Rough figures, taken from calculations and perturbed at random

* wurtzite GaN, -3 state of vacancy-mediated B_Ga (V_Ga partner): approximate r2SCAN migration barrier (in all three dimensions) 1.44 eV
* α-Al2O3, Ti-on-Al substitution with a single Ca atom replacing Al as its nearest neighbour: approximate HSE06 energy lowering upon pairing, Ca_Al(0) + Ti_Al(+1) → Ca_Al–Ti_Al(+1) 0.36 eV
* monoclinic HfO2, Sr at a site normally held by Hf in the first coordination shell of Ta at a site normally held by Hf: approximate HSE06 (remark: the host may rearrange around Sr_Hf–Ta_Hf(+1)) +1/0 level, VBM-referenced 0.11 eV
* monoclinic ZrO2 (space group P21/c), nearest-neighbour pair of Al occupying one Zr site and Al on the Zr sublattice: approximate HSE06 complex binding energy for total charge -2 0.6 eV
* zinc-blende GaAs, vacancy on the Ga sublattice and the Be-on-Ga substitution on neighbouring sites: approximate HSE06 (remark: Be_Ga–v_Ga(0) can rearrange into a lower defect; the host may rearrange around Be_Ga–v_Ga(0); Be_Ga–v_Ga can rearrange into a lower defect; v_Ga can rearrange into a lower defect) binding energy of the neutral pair 0.69 eV
* bixbyite In2O3 (space group Ia-3), nearest-neighbor pair of N at an O site and substitutional F on the O sublattice: approximate HSE06 E(+4/+3) − E_VBM 1.14 eV
* HfZrO4 (space group Pc), H_i interstitial next to an O interstitial, an ordered alloy: approximate HSE06 binding energy of the +2 complex 0.17 eV
* 4H-SiC, 1NN complex of F occupying one C site with a vacant C site: approximate HSE06 +2/+1 level, VBM-referenced 1.23 eV
* wurtzite AlN, nearest-neighbor pair of an Y_Al substitution and B in place of one Al atom: approximate HSE06 +1/0 thermodynamic level (from VBM) 0.54 eV